Estimates from a network trained on simulations for possibly hypothetical materials:

ZrO2 (P21/c), Ni on Zr's site; ML-r2SCAN meta-GGA (remark: further charges may be stable); acceptor ionization energy (0/−) 1.32 eV
Cu3Au(111) bonded to MnP-type NiGe(111); ML-r²SCAN+rVV10 (remark: this method failed a lab check); work of separation W_sep 2.51 J/m²
Re(0001) on CaO(001) (rock salt structure); ML-r²SCAN+rVV10 (remark: this method failed a lab check); work of separation W_sep 1.00 J/m²
MnLa2SrS5 (I4/mcm, tetragonal); ML-r²SCAN+rVV10; ΔH_f -2.19 eV/atom
ordered K1.5Li1.5CeSb2Te6 (Pm, monoclinic); ML-r²SCAN+rVV10 (remark: without LO-TO splitting); highest Γ-point phonon frequency 286 cm-1
Pb4RhOs3Ti4 (P4mm, tetragonal); ML-r²SCAN+rVV10; bulk modulus B 92 GPa
36.1Ta2O5-38.1TiO2-25.9MgO glass (mol%); ML-r2SCAN meta-GGA (remark: a learned potential made the glass); ΔE_f -2.87 eV/atom
80.2Al2O3-12.6SrO-7.2MgO glass (mol%); an ML model of a learned potential; density 3.07 g cm⁻³
Ca13Pt4Yb7 (P4/m, tetragonal); ML-r2SCAN meta-GGA; estimated electronic band gap 0.00 eV
amorphous Ge37Si54S9; ML-r²SCAN with HSE06's shift (remark: a learned potential made the glass; this method failed a lab check); estimated optical band gap (Tauc) 0.97 eV
Ga2InGdO6 (Cmcm, orthorhombic), (100) surface; ML-r2SCAN meta-GGA; IP 6.33 eV
tetragonal MnGa(001) on top of tetragonal CdSiAs2(110); ML-r²SCAN+rVV10 with HSE06 band edges (remark: this method failed a lab check); electron injection barrier 0.63 eV
SnZnAs2 (I-42d, tetragonal), (110) surface; ML-r2SCAN meta-GGA; IP 5.10 eV
Fe5B4 (P6_3/mmc, hexagonal), (10-18) surface; ML-r2SCAN meta-GGA; E_vac − E_F 4.81 eV
Ga2Mg3N4 (C2/c, monoclinic), (110) surface, from the bulk band edges; ML-r2SCAN meta-GGA; IP 4.24 eV
SrDy2O4 (Pnma); ML-HSE06 hybrid DFT; ε_∞ 3.72
TaIr2Te2 in bilayer form; ML-r²SCAN+rVV10 (remark: this method failed a lab check); ideal work of separation 0.396 J/m²
Al4YN5 (Pmn2_1, orthorhombic), N_i, optimal growth conditions for forming the defect; ML-r²SCAN with HSE06 band edges (remark: further charges may be stable); formation energy ΔE_f with the Fermi level at the center of the bandgap 3.08 eV
In0.125Al0.3125Ga0.5625N/In0.0625Al0.8125Ga0.125N heterostructure, pseudomorphic on In0.1875Ga0.8125N(0001); ML-HSE06 + spin-orbit coupling (remark: this method failed a lab check); valence-band edge of In0.125Al0.3125Ga0.5625N above that of In0.0625Al0.8125Ga0.125N 0.23 eV
ordered Cs1.5Li0.5MoO4 (P-3m1, trigonal); ML-r2SCAN meta-GGA; ε_∞ 2.78
Sr3PbZr4Nb8O32 (C2, monoclinic); ML-DFT (PBEsol); shear modulus 54 GPa
Ruddlesden-Popper Ni2K3F7; ML-r²SCAN+U; estimated electronic band gap 5.20 eV
70HfO2-22ZrO2-8MgO glass (mol%); ML-r²SCAN+rVV10 (remark: a learned potential made the glass); density 8.29 g cm⁻³
Zn2TiLi (Fm-3m, cubic); ML-r2SCAN meta-GGA; ΔH_f -0.17 eV/atom